Rough figures, taken from calculations and perturbed at random.

For a system consisting of a N dopant on an O site paired with a W dopant on a Hf site in HZO (HfZrO4) (Pc, no. 7, ordered alloy phase) (remark: a level of N_O–W_Hf may be missing), the approximate r²SCAN lowest energy found at a separation of 4.45 Å relative to the nearest-neighbor pair (charge state +1) is about 1.4 eV.
Our approximate r²SCAN estimate of the lowest energy found at a separation of 3.88 Å relative to the nearest-neighbor pair (charge state -2) for a C dopant on an O site paired with a Hf dopant on a Zr site in m-zirconium dioxide is -0.10 eV.
In the approximate r²SCAN description of a Hf dopant on an Al site paired with a Hf dopant on an Al site in rhombohedral LAO, the lowest energy found at a separation of 5.37 Å relative to the nearest-neighbor pair (charge state +2) is about 0.0 eV.
Question: For N on O's site next to Si on Ga's site in β-Ga2O3 (C2/m), what is the lowest energy found at a separation of 3.4 Å relative to the nearest-neighbor pair (charge state 0) in approximate r²SCAN? Answer: -0.01 eV.
The lowest energy found at a separation of 5.55 Å relative to the nearest-neighbor pair (charge state 0) obtained with approximate r²SCAN for a B dopant on a Ge site paired with a P dopant on a Ge site in zinc-blende SiGe (F-43m, no. 216, ordered alloy phase) is about -0.04 eV.
The approximate r²SCAN data give the lowest energy found at a separation of 4.65 Å relative to the nearest-neighbor pair (charge state -2) for a B dopant on a Si site paired with a La dopant on a Hf site in hafnon (hafnium silicate) as 0.2 eV.
The approximate r²SCAN data give the lowest energy found at a separation of 4.52 Å relative to the nearest-neighbor pair (charge state 0) for a N dopant on an O site paired with a Ta dopant on a Zr site in monoclinic zirconium dioxide (P21/c, no. 14) as 0.16 eV.
Property: lowest energy found at a separation of 3.79 Å relative to the nearest-neighbor pair (charge state 0); system: a Cl dopant on an O site paired with a Na dopant on a Zn site in zinc oxide (ZnO); approximate r²SCAN value: 0.4 eV.
The lowest energy found at a separation of 4.67 Å relative to the nearest-neighbor pair (charge state +1) for a N dopant on an O site paired with an O vacancy in bixbyite yttria, according to approximate r²SCAN, is about 0.4 eV.
The short answer is that the approximate r²SCAN lowest energy found at a separation of 4.34 Å relative to the nearest-neighbor pair (charge state -2) for Zn on Ga's site next to Zn on Ga's site in beta-Ga2O3 (C2/m) is about -0.13 eV.
With exchange and correlation described by approximate r²SCAN, the lowest energy found at a separation of 4.98 Å relative to the nearest-neighbor pair (charge state +3) for a Ti dopant on an In site paired with an O vacancy in bixbyite indium(III) oxide is about 0.04 eV.
Here the lowest energy found at a separation of 4.76 Å relative to the nearest-neighbor pair (charge state -2) for an Al dopant on a Sn site paired with an Al dopant on a Sn site in rutile tin dioxide (P42/mnm, no. 136) is given by approximate r²SCAN as -0.3 eV.
The predicted lowest energy found at a separation of 4.34 Å relative to the nearest-neighbor pair (charge state -4) for a N dopant on an O site paired with an Al vacancy in rhombohedral LAO, using approximate r²SCAN, is -0.5 eV.
Our approximate r²SCAN estimate of the lowest energy found at a separation of 4.54 Å relative to the nearest-neighbor pair (charge state -2) for a Ba dopant on a Hf site paired with a Ti dopant on a Hf site in monoclinic hafnia is 1.0 eV.
Approximate r²SCAN predicts the lowest energy found at a separation of 4.5 Å relative to the nearest-neighbor pair (charge state +4) for a vacancy of O next to a vacancy of O in bixbyite In2O3 (Ia-3) to be about -0.05 eV.
We report the approximate r²SCAN lowest energy found at a separation of 3.35 Å relative to the nearest-neighbor pair (charge state -2) for Al on Ge's site next to N on O's site in rutile GeO2 (P42/mnm) as -0.6 eV.
In approximate r²SCAN, the lowest energy found at a separation of 4.41 Å relative to the nearest-neighbor pair (charge state -3) associated with a Sb dopant on a Ge site paired with a Ge vacancy in rutile germania (P42/mnm, no. 136) is 0.8 eV.
